Machine-learning estimates, not calculations

According to ML-predicted r2SCAN meta-GGA, diffusion of interstitial antimony in AlN (triply positive) has a migration barrier of 1.96 eV.

At the ML-r2SCAN meta-GGA level, the nitrogen–vacancy pair moving on the silicon sublattice in 3C-SiC (singly negative) shows a migration barrier of 5.83 eV.

At the surrogate r2SCAN meta-GGA level, the molybdenum–vacancy pair moving on the calcium sublattice in fluorite-type CaF2 (net charge 0) shows a migration barrier of 2.72 eV.

According to ML-estimated r2SCAN meta-GGA, P migration by the vacancy mechanism in Ge (Fd-3m) (diamond-cubic, on Ge's site, paired with a vacancy of Ge, charge -2) has a migration barrier of 1.22 eV.

According to ML-estimated r2SCAN meta-GGA, Re migration by the vacancy mechanism in HfO2 (Pca21) (polar orthorhombic, on Hf's site, paired with a vacancy of Hf, charge -3) has a migration barrier of 3.11 eV.

According to ML-estimated r2SCAN meta-GGA, the iodine–vacancy pair moving on the oxygen sublattice in tetragonal ZrO2 (triply positive) has a migration barrier of 1.99 eV.

According to ML-predicted HSE06 hybrid DFT, P migration by the interstitial mechanism in HfSiO4 (I41/amd) (zircon-type, charge +1) has a migration barrier of 1.13 eV.

At the surrogate r2SCAN meta-GGA level, diffusion of interstitial copper in θ-Al2O3 (net charge 0) shows a migration barrier of 0.17 eV.

At the ML-estimated r2SCAN meta-GGA level, Mo migration by the interstitial mechanism in ZnTe (F-43m) (zinc-blende, charge 0) shows a migration barrier of 0.97 eV.